Estimated by a model fitted to DFT

Crystal & Functional & Remark & Work per unit area to separate the interface into two free surfaces [J m-2] \\
\hline
lithium fluoride (100) grown on lithium chloride (100) & surrogate r²SCAN+rVV10 & - & 0.2 \\
Co2AlSi2 (01-11) grown on bismuth niobate (010) & surrogate r²SCAN+rVV10 & this method failed a lab check: work of separation & 0.88 \\